# Learned estimates of DFT results for materials that may not exist (not first-principles results)

Ta$_9$Se$_6$O$_{35}$ (space group C2, #5)
functional: ML-r2SCAN
predicted energy band gap: 0.0 eV

Ti$_{72}$Ca$_{13}$W$_8$La$_7$ amorphous alloy (at.%)
functional: ML-r2SCAN
remark: a learned potential made the glass
formation energy per atom (E$_{form}$): 0.3 eV per atom

MgZnSn$_2$As$_3$P (space group C2, #5)
functional: ML-r2SCAN and r2SCAN+rVV10
ion-clamped dielectric constant: 11

amorphous Pb80Ti20 oxide
functional: ML-r2SCAN+rVV10
remark: a learned potential made the glass
mass density (ρ): 7.5 g/cm³

CaF$_2$ (110) [Fm$\bar{3}$m] on Ba$_2$HfS$_4$ (001) [I4/mmm]
functional: ML-r2SCAN+rVV10
remark: this method failed a lab check
work of interfacial separation: 0.7 J/m^2

Pu$_4$Al$_2$O (space group I4/mmm, #139)
functional: ML-PBEsol
electron-phonon resistivity at 300 K: 141 μΩ-cm

CdGaAsO (space group R3m, #160), Cd diffusing interstitially, ion charge: 2, path: the easiest
functional: ML-r2SCAN+rVV10 on a learned potential's paths
diffusion barrier: 0.3 eV

Sr$_2$CuTaO$_6$ (space group Fm$\bar{3}$m, #225)
functional: ML-PBE0
ion-clamped dielectric constant: 6.5

junction between Ca$_{0.5}$Pb$_{0.5}$Zr$_{0.5}$Sn$_{0.5}$O$_3$ and PbHf$_{0.25}$Sn$_{0.75}$O$_3$ (substrate: Sr$_{0.5}$Pb$_{0.5}$Zr$_{0.5}$Ti$_{0.5}$O$_3$(001))
functional: an ML model of a dielectric-dependent hybrid + SOC
remark: this method failed a lab check
ΔE$_c$ (PbHf$_{0.25}$Sn$_{0.75}$O$_3$ relative to Ca$_{0.5}$Pb$_{0.5}$Zr$_{0.5}$Sn$_{0.5}$O$_3$): -1.3 eV

V$_3$Co$_3$O$_4$ (space group Amm2, #38)
functional: ML-r2SCAN
bulk elastic modulus: 177 GPa

Ag$_3$In contact to ZnTe (001)
functional: ML-r2SCAN
interface energy E$_{int}$: 0.5 J/m^2

amorphous Mo57Nb43 oxide
functional: ML-r2SCAN with HSE06's shift
remark: a learned potential made the glass; this method failed a lab check
predicted band gap energy by the Tauc method: 3.9 eV

a-Si$_{0.81}$Y$_{0.14}$Ca$_{0.05}$O$_{0.788}$N$_{0.728}$
functional: ML-r2SCAN+rVV10
remark: a learned potential made the glass
mass density (ρ): 3.2 g/cm³

Tl$_5$Pd$_6$Sn$_6$ (space group Im$\bar{3}$m, #229)
functional: ML-r2SCAN
shear modulus G: 26 GPa

CeHf7O16 (space group R3)
functional: ML-r2SCAN
m$_h$: 4 m_0

crystalline MoTiC$_2$ on a HfSiO$_4$ substrate, interfacial oxygen 7 nm⁻²
functional: ML-r2SCAN
remark: a learned potential made the glass; this method failed a lab check
eWF: 4.7 eV

NdZnGa$_3$ (space group I4mm, #107), (110) surface
functional: ML-r2SCAN+rVV10
electron work function: 4.0 eV

Ti$_7$Zn$_{14}$Cr$_9$Ga$_{24}$Ru$_{18}$ (space group P$\bar{6}$m2, #187), Ru–Zn exchange defect, charge: 0
functional: ML-r2SCAN
total energy change on exchanging the positions of two nearby atoms: 0.1 eV

Hf (space group P6/mmm), dilute Ga solute
functional: ML-r2SCAN
enthalpy of dissolution of the solute from its elemental form: -0.6 eV

K$_3$NbS$_4$ (space group Pnma, #62)
functional: ML-r2SCAN and r2SCAN+rVV10
static dielectric constant κ: 8

TiN (001)/sinoite-type Si$_2$N$_2$O (010) stack
functional: ML-r2SCAN+rVV10 with HSE06 band edges
electron injection barrier: 3.7 eV

Pb$_2$Te$_3$ (space group R$\bar{3}$m, #166)
functional: ML-optB86b-vdW
predicted energy band gap: 0.0 eV

Na$_6$La$_3$Zr$_2$Sc$_3$S$_{16}$ (space group P1, #1), ($\bar{1}$11) surface
functional: ML-r2SCAN+rVV10
surface formation energy: 0.7 J/m^2

Fd-3m LiGa(100) on P4/nmm SmSF(001)
functional: ML-r2SCAN+rVV10 with HSE06 band edges
remark: this method failed a lab check; 4f levels left out
electron injection barrier: -0.3 eV

SiO$_2$ (10$\bar{1}$0) [P3$_2$21] on Mg (0001) [P6$_3$/mmc], coincidence cell 2
functional: ML-r2SCAN+rVV10
remark: this method failed a lab check
work of interfacial separation: 2.5 J/m^2

Ag$_3$TaSeS$_3$ (space group R3m, #160)
functional: ML-r2SCAN+rVV10
effective mass of electrons: 1.0 m_0

Ca8PdN4 (space group R3m)
functional: ML-r2SCAN+rVV10
shear modulus G: 17 GPa

amorphous SiO$_2$/HfO$_2$ stack with an oxide layer whose cations are 75% tungsten and 25% gadolinium
functional: ML-r2SCAN
remark: a learned potential made the glass; this method failed a lab check; the HfO2 is largely crystalline
V$_{th}$ shift: -0.22 V

1L BiOCl in contact with AuIn$_2$ (111)
functional: ML-r2SCAN+rVV10 with HSE06 band edges
remark: this method failed a lab check
electron injection barrier: -0.3 eV

C$_{12}$H$_9$Cl$_2$N$_3$O$_4$ (space group P$\bar{1}$, #2)
functional: ML-r2SCAN+rVV10
shear modulus G: 6 GPa

CaNiO$_2$ (space group C2/m, #12), (100) surface, from the bulk band edges
functional: ML-HSE06
VBM depth below vacuum: 5.2 eV

Sb (01$\bar{1}$5) [R$\bar{3}$m]/InPO$_4$ (011) [Cmcm] contact
functional: ML-r2SCAN+rVV10 with HSE06 band edges
remark: this method failed a lab check
electron injection barrier: 1.3 eV